Surrogate-model predictions

Formula	Space group	Case	Theory	Remark	Result
wurtzite GaN	#186	Al–Fe defect pair (Al_{Ga}–Fe_{i})	estimated HSE	shallow levels aren't counted	transition level above valence band (+1/0) 2.65 eV
alpha-Al2O3	R-3c	B on Al's site next to interstitial C	ML-HSE	shallow levels aren't counted	transition level above valence band (-3/-4) 7.69 eV
diamond cubic Si	-	Se–Fe defect pair (Se_{Si}–Fe_{i})	surrogate HSE	-	binding energy (positive if they attract) (Se_Si(+1) + Fe_i(0) → Se_Si–Fe_i(+1)) 0.43 eV
4H-SiC	P63mc	interstitial Li next to interstitial Mn	ML-estimated HSE	-	binding energy (positive if they attract) (Li_i(+1) + Mn_i(-1) → Li_i–Mn_i(0)) 1.28 eV
C	#227	Ge–vacancy pair (Ge_{C}–V_{C})	ML-estimated HSE	-	binding energy (positive if they attract) (Ge_C(0) + v_C(-2) → Ge_C–v_C(-2)) 8.46 eV
2H-AlN	-	vacancy–Li defect pair (V_{N}–Li_{i})	ML-estimated HSE	-	binding energy (positive if they attract) (v_N(+1) + Li_i(+1) → v_N–Li_i(+2)) -0.17 eV
beta-Ga2O3	-	La–O defect pair (La_{Ga}–O_{i})	surrogate HSE	shallow levels aren't counted	transition level above valence band (+1/0) 1.48 eV
zircon-type HfSiO4	-	C–Zn defect pair (C_{O}–Zn_{Hf})	estimated HSE	shallow levels aren't counted	transition level above valence band (+2/0) 3.22 eV
α-SnO	P4/nmm	B on Sn's site next to Nb on Sn's site	estimated HSE	-	binding energy (positive if they attract) (B_Sn(-1) + Nb_Sn(+1) → B_Sn–Nb_Sn(0)) 0.38 eV
α-quartz SiO2	P3221	Ga on O's site next to Mg on Si's site	ML-HSE	-	binding energy (positive if they attract) (Ga_O(+1) + Mg_Si(-1) → Ga_O–Mg_Si(0)) 5.28 eV
sphalerite-type CdTe	-	O–vacancy defect pair (O_{Te}–V_{Cd})	surrogate HSE	-	binding energy (positive if they attract) (O_Te(0) + v_Cd(0) → O_Te–v_Cd(0)) 0.43 eV
GeO2	#136	diffusion of the Sr_{Ge}-V_{Ge} complex, rutile, q=-6	ML-r²SCAN	-	migration barrier 2.57 eV
zinc-blende AlAs	F-43m	interstitial As next to interstitial N	ML-predicted HSE	shallow levels aren't counted	transition level above valence band (0/-2) 1.79 eV
rutile (TiO2)	-	Li–vacancy defect pair (Li_{Ti}–V_{Ti})	ML-HSE	-	binding energy (positive if they attract) (Fermi level at mid-gap) -0.69 eV
monoclinic HfO2	P21/c	vacancy of O next to interstitial Li	ML-HSE	-	binding energy (positive if they attract) (v_O(-1) + Li_i(+1) → v_O–Li_i(0)) 1.24 eV
BAs	#216	interstitial Si diffusion, zinc-blende, q=+2	estimated r²SCAN	-	migration barrier 1.58 eV
Si2N2O	Cmc21	C migration by the interstitial mechanism, orthorhombic, charge -2	ML-estimated r²SCAN	-	migration barrier 1.92 eV
β-Si3N4	P63/m	Hf on Si's site next to Re on Si's site	ML-estimated HSE	-	binding energy (positive if they attract) (Hf_Si(0) + Re_Si(0) → Hf_Si–Re_Si(0)) 0.41 eV
h-BN	-	Mg–Li defect pair (Mg_{B}–Li_{i})	surrogate HSE	-	binding energy (positive if they attract) (Mg_B(-1) + Li_i(+1) → Mg_B–Li_i(0)) 2.32 eV
c-In2O3	-	Cl–vacancy defect pair (Cl_{O}–V_{O})	surrogate HSE	-	binding energy (positive if they attract) (between neutral defects) -0.05 eV
InGaZnO4	#10	Sn–Ti defect pair (Sn_{In}–Ti_{In}), alloy in an ordered configuration	estimated HSE	-	binding energy (positive if they attract) (Fermi level at the conduction band's bottom) -0.31 eV
ordered Hf0.5Zr0.5O2	#7	Si–Li defect pair (Si_{Zr}–Li_{i}), alloy in an ordered configuration	surrogate HSE	-	binding energy (positive if they attract) (Si_Zr(0) + Li_i(+1) → Si_Zr–Li_i(+1)) 0.81 eV
monoclinic ZrO2	-	Nb–S defect pair (Nb_{Zr}–S_{O})	ML-predicted HSE	-	binding energy (positive if they attract) (Nb_Zr(-1) + S_O(-1) → Nb_Zr–S_O(-2)) 0.45 eV
iridium	No. 225	iridium-vacancy-assisted migration of iridium-site bismuth, fcc	surrogate r²SCAN	-	migration barrier 2.67 eV